| Crystal | Space group | Case | Functional | Result |
|---|---|---|---|---|
| rhombohedral Ga2Se3 | R-3m | (01-12)-oriented surface | ML-RPBE | ΔE_H (RPBE) 0.14 eV |
| SiCo3 | P63/mmc | (10-10) surface | ML-DFT (r2SCAN) | DFT-r2SCAN adsorption energy of atomic hydrogen -0.55 eV |